Estimates, from a fitted model

# ML-estimated heat of formation [eV per atom]; ML-estimated Debye temperature [K]; ML-estimated atomic volume [Å³]; ML-estimated hardness [gigapascals]
CaRuF<sub>6</sub> | -2.78 252 14.9 2.94
CuAl<sub>6</sub>MoO<sub>7</sub> | -2.54 632 10.9 11.7
TiSn<sub>2</sub> | -0.34 309 21 3.23
Cu<sub>3</sub>AsO<sub>3</sub> | -0.87 240 13.1 2.93
tetragonal In<sub>3</sub>Os (P4<sub>2</sub>/mnm) | -0.09 266 22 4.21
ZnH6MoO7 | -1.36 336 10.3 2.11
rhombohedral Fe<sub>1.984</sub>P<sub>0.0095</sub>O<sub>2.91</sub>Cl<sub>0.09</sub> (R-3c) | -1.71 559 10.4 8.0
Mn<sub>8</sub>N<sub>7</sub>O | -0.53 542 10.1 8.2
LaNi3Al9 | -0.49 524 16.6 7.9
LiAs3O8 | -1.57 495 11.0 6.3
R-3m Sc2Be17 | -0.23 1053 9.6 10.5
Cs<sub>2</sub>NaAs | -0.48 124 39 0.84
CoSc<sub>2</sub>O<sub>4</sub> | -3.17 596 11.6 10.5
tetragonal TeAs<sub>2</sub> (P4/nmm) | -0.06 222 25 1.46
F<sub>13</sub>Pd<sub>4</sub>Rb<sub>5</sub> | -2.26 262 16.8 2.05
Tb<sub>3</sub>EuCl<sub>4</sub>O<sub>4</sub> | -3.40 303 17.2 4.43
Ho2Bi | -0.80 192 28 1.95
cubic Ni<sub>2</sub>Pd<sub>3</sub>Ge (Fd-3m) | -0.28 300 13.4 4.44
Mn3S4 | -0.85 318 18.6 2.60
Al3B | -0.07 546 13.6 4.12
K<sub>9</sub>Eu<sub>3</sub>PrBr<sub>21</sub> | -2.06 143 36 0.70
Mg2Ag11 | -0.08 229 17.2 1.49
Pb3S | -0.24 111 29 0.458
Te3MoO8 | -1.34 286 14.3 4.07